- Cr(110) deposited on NaCl(110): ML-r²SCAN+rVV10 (remark: this method failed a lab check) work of interfacial separation per unit area 0.74 J/m²
- Rh(001) deposited on MgTiO3(10−14): ML-r²SCAN+rVV10 (remark: this method failed a lab check) work of interfacial separation per unit area 1.38 J/m²
- Pd(001) on Ta3N5(011) (pseudobrookite structure): ML-r²SCAN+rVV10 (remark: this method failed a lab check) work of interfacial separation per unit area 2.06 J/m²
- Pt3Sn(111) deposited on polar orthorhombic hafnia-type HfO2(100): ML-r²SCAN+rVV10 (remark: this method failed a lab check) work of interfacial separation per unit area 1.02 J/m²
- Rh(001) deposited on B-terminated MoB2(0001): ML-r²SCAN+rVV10 (remark: this method failed a lab check) work of interfacial separation per unit area 4.98 J/m²
- Nb(110) deposited on ThO2(111): ML-r²SCAN+rVV10 (remark: this method failed a lab check) work of interfacial separation per unit area 1.50 J/m²
- Cu(001) deposited on CaO(001): ML-r²SCAN+rVV10 (remark: this method failed a lab check) work of interfacial separation per unit area 0.88 J/m²
- Rh(111) deposited on O-terminated PdCoO2(0001): ML-r²SCAN+rVV10 (remark: this method failed a lab check) work of interfacial separation per unit area 3.14 J/m²
- Rh(001) deposited on NiGe(210): ML-r²SCAN+rVV10 (remark: this method failed a lab check) work of interfacial separation per unit area 3.78 J/m²
- Ni(001) deposited on NbO(110): ML-r²SCAN+rVV10 (remark: this method failed a lab check) work of interfacial separation per unit area 3.51 J/m²
- Al(001) deposited on LaAlO3(11−20): ML-r²SCAN+rVV10 (remark: this method failed a lab check) work of interfacial separation per unit area 1.26 J/m²
- Sb(0001) deposited on Ti2N(110): ML-r²SCAN+rVV10 (remark: this method failed a lab check) work of interfacial separation per unit area 2.35 J/m²
- Ru(0001) deposited on KTaO3(110): ML-r²SCAN+rVV10 (remark: this method failed a lab check) work of interfacial separation per unit area 1.24 J/m²
- Sb(0001) deposited on MgGa2O4(001): ML-r²SCAN+rVV10 (remark: this method failed a lab check) work of interfacial separation per unit area 0.36 J/m²
- Na(110) deposited on LaScO3(001): ML-r²SCAN+rVV10 (remark: this method failed a lab check) work of interfacial separation per unit area 0.63 J/m²
- TiN(001) deposited on LaB6(111): ML-r²SCAN+rVV10 (remark: this method failed a lab check) work of interfacial separation per unit area 1.20 J/m²
- Ag(001) deposited on SrF2(110): ML-r²SCAN+rVV10 (remark: this method failed a lab check) work of interfacial separation per unit area 0.44 J/m²
- CuAu(101) on LiGaO2(010) (β-NaFeO2 structure): ML-r²SCAN+rVV10 (remark: this method failed a lab check) work of interfacial separation per unit area 1.11 J/m²
- Ru(0001) deposited on Ti-terminated Ti5Si3(10−11): ML-r²SCAN+rVV10 (remark: this method failed a lab check) work of interfacial separation per unit area 4.70 J/m²
- Zn(0001) deposited on α-cristobalite-type SiO2(001): ML-r²SCAN+rVV10 (remark: this method failed a lab check) work of interfacial separation per unit area 0.98 J/m²
- Rh(001) deposited on ZnO(11−20): ML-r²SCAN+rVV10 (remark: this method failed a lab check) work of interfacial separation per unit area 1.94 J/m²
- Au(111) deposited on Ta2C(01−12): ML-r²SCAN+rVV10 (remark: this method failed a lab check) work of interfacial separation per unit area 3.46 J/m²
- Mg(0001) on LaScO3(010) (orthorhombic perovskite structure): ML-r²SCAN+rVV10 (remark: this method failed a lab check) work of interfacial separation per unit area 1.41 J/m²
- CuZn(110) deposited on PbWO4(101): ML-r²SCAN+rVV10 (remark: this method failed a lab check) work of interfacial separation per unit area 0.52 J/m²
- Nb(110) deposited on InTaO4(010): ML-r²SCAN+rVV10 (remark: this method failed a lab check) work of interfacial separation per unit area 2.62 J/m²
- Rh(111) deposited on MgF2(110): ML-r²SCAN+rVV10 (remark: this method failed a lab check) work of interfacial separation per unit area 0.64 J/m²
- CoAl(110) deposited on Ni2Si(101): ML-r²SCAN+rVV10 (remark: this method failed a lab check) work of interfacial separation per unit area 3.87 J/m²
- CoAl(110) on Ni2Si(100) (Co2Si structure): ML-r²SCAN+rVV10 (remark: this method failed a lab check) work of interfacial separation per unit area 3.66 J/m²
- Zr(0001) on Ni2Si(101) (Co2Si structure): ML-r²SCAN+rVV10 (remark: this method failed a lab check) work of interfacial separation per unit area 4.40 J/m²
- Mg(0001) on Ni2Si(100) (Co2Si structure): ML-r²SCAN+rVV10 (remark: this method failed a lab check) work of interfacial separation per unit area 2.51 J/m²
- Rh(001) deposited on SrMoO3(110): ML-r²SCAN+rVV10 (remark: this method failed a lab check) work of interfacial separation per unit area 2.54 J/m²
- Ru(0001) deposited on NiSi2(111): ML-r²SCAN+rVV10 (remark: this method failed a lab check) work of interfacial separation per unit area 4.06 J/m²